Compound	Method	Remark	Static dielectric constant
non-crystalline Si-Sn-O (cation ratio Si:Sn = 67:33)	ML-r2SCAN	a learned potential made the glass	6.17
non-crystalline Nb-Al-O (cation ratio Nb:Al = 82:18)	ML-r2SCAN	a learned potential made the glass	19.1
amorphous Zn41Si35Ge24 oxide	ML-r2SCAN	a learned potential made the glass	7.7
non-crystalline scandium titanium oxide (Sc0.61Ti0.39O1.695)	ML-r2SCAN	a learned potential made the glass	24.2